Machine-learning estimates, not calculations

We ran estimated r2SCAN+rVV10 on the MgPd(111)/Ta5N6(0001) interface and found that its work of separation is 2.6 J/m².

We ran estimated r2SCAN+rVV10 on the ZrTe2(0001)/AgAlSe2(110) interface (remark: this method failed a lab check: work of separation) and found that its work of separation is 0.2 J/m².

We ran estimated r2SCAN+rVV10 on the In(001)/BaTiF6(10-10) interface (remark: this method failed a lab check: work of separation) and found that its work of separation is 0.2 J/m².

When the LaRu2(111)/Li2O(111) interface is calculated with estimated r2SCAN+rVV10 (remark: this method failed a lab check: work of separation), the work of separation is 1 J/m².

When the interface between Cu3Au(111) and FeSi-structured CoSi(110) is calculated with estimated r2SCAN+rVV10 (remark: this method has passed no lab check, and failed one on pairs that react), the work of separation is 2.7 J/m².

When P21/m HfTe3(001) on Pm-3m RbCaF3(100) is calculated with estimated r2SCAN+rVV10 (remark: this method failed a lab check: work of separation), the work of separation is 0.2 J/m².

We ran estimated r2SCAN+rVV10 on the YB12(110)/Cs2PtCl6(110) interface (remark: this method failed a lab check: work of separation) and found that its work of separation is 1.3 J/m².

We ran estimated r2SCAN+rVV10 on Pm-3n V3Sb(110) on Fm-3m LaH2(111) and found that its work of separation is 2.4 J/m².

We ran estimated r2SCAN+rVV10 on Im-3m Mo(100) on P4/nmm ZrS(001) and found that its work of separation is 2.6 J/m².

When the SrSn(010)/InGaO3(11-20) interface is calculated with estimated r2SCAN+rVV10 (remark: this method failed a lab check: work of separation), the work of separation is 1.6 J/m².

We ran estimated r2SCAN+rVV10 on the NbPd3(112)/CaCl2(110) interface (remark: this method failed a lab check: work of separation) and found that its work of separation is 0.7 J/m².

When the interface between Bi(0001) and γ-LiAlO2-structured LiAlO2(100) is calculated with estimated r2SCAN+rVV10 (remark: this method failed a lab check: a work of adhesion's change between two substrates), the work of separation is 0.3 J/m².

We ran estimated r2SCAN+rVV10 on the Co2MnSn(111)/Ni3Ge(110) interface and found that its work of separation is 4.6 J/m².

We ran estimated r2SCAN+rVV10 on the CoSn2(110)/Ho(10-10) interface and found that its work of separation is 3 J/m².

We ran estimated r2SCAN+rVV10 on the VTc(111)/CrB(010) interface and found that its work of separation is 5 J/m².

We ran estimated r2SCAN+rVV10 on Ta(110) on YVO4(100) (zircon structure) (remark: this method failed a lab check: a work of adhesion's change between two substrates) and found that its work of separation is 1.8 J/m².